1. Al2MoO6 in Ibam: ML-r²SCAN predicted energy gap 3.25 eV
2. Mn5Mo2Al2 in C2/m: ML-r²SCAN predicted energy gap 0.00 eV
3. La2Y2Ti3Cu2Ni3 in P4mm: ML-r²SCAN predicted energy gap 0.00 eV
4. TiSc4N5 in I4/mmm: ML-r²SCAN predicted energy gap 0.00 eV
5. Rh3Pd2Al6LaSr5 in Pmm2: ML-r²SCAN predicted energy gap 0.00 eV
6. BeLi2B2O5 in C2/c: ML-r²SCAN predicted energy gap 6.56 eV
7. In4Sc2RbCsBr12 in R-3: ML-r2SCAN+rVV10 predicted energy gap 2.82 eV
8. AgSbF7 in Pnma: ML-r²SCAN predicted energy gap 1.14 eV
9. ZrTiSr2O6 in Fm-3m: ML-r2SCAN+U predicted energy gap 2.96 eV
10. Cs5SnAs2P in P21/c: ML-r2SCAN+rVV10 predicted energy gap 0.90 eV
11. Cs2AgCl3 in Pnma: ML-r2SCAN+rVV10 predicted energy gap 3.56 eV
12. Zn2CuNi4 in Immm: ML-r²SCAN predicted energy gap 0.00 eV